| compound | space group | theory | ω_max [cm⁻¹] |
|---|---|---|---|
| CsYTe2 | R-3m, no. 166 | ML-r²SCAN+rVV10 | 187 |
| KAsSeS2 | Immm, no. 71 | ML-r²SCAN+rVV10 | 476 |
| Ca2LaNbN4 | Pmm2, no. 25 | ML-DFT-r2SCAN | 798 |
| NaMnAs | P4/nmm, no. 129 | ML-DFT-r2SCAN | 257 |
| Ir2ZnSiS4 | I-42m | ML-DFT-r2SCAN | 551 |
| Mg2GaAlO5 | Ima2, no. 46 | ML-DFT-r2SCAN | 831 |
| CaMgF4 | I4/mcm, no. 140 | ML-r²SCAN+U | 587 |
| BaZn4TiO(PO4)4 | P21/m | ML-DFT-r2SCAN | 1232 |
| SnGe2Se3 | P21/m, no. 11 | ML-r²SCAN+rVV10 | 232 |
| RaLa2O4 | Cmcm, no. 63 | ML-DFT-r2SCAN | 536 |
| MgZn2Se3 | Imm2, no. 44 | ML-r²SCAN+rVV10 | 331 |
| Tl5S2Br | I4/mcm, no. 140 | ML-r²SCAN+rVV10 | 220 |
| HgMgSeS | R3m, no. 160 | ML-r²SCAN+rVV10 | 356 |
| Al4SbAsPN | P-4m2, no. 115 | ML-DFT-r2SCAN | 586 |
| NaAlTe2 | I-42d, no. 122 | ML-r²SCAN+rVV10 | 343 |
| Ba2Y(BO3)2Cl | P21/m, no. 11 | ML-DFT-r2SCAN | 1395 |